# ML estimates for known or invented materials (not simulated directly)

ML-r2SCAN meta-GGA run on Pt4Ca2P3 (P-3m1, No. 164) finished: bare plasma frequency ω_pl = 4.01 eV
ML-r2SCAN meta-GGA run on Co3Mg2P (P-4, No. 81) finished: bare plasma frequency ω_pl = 1.63 eV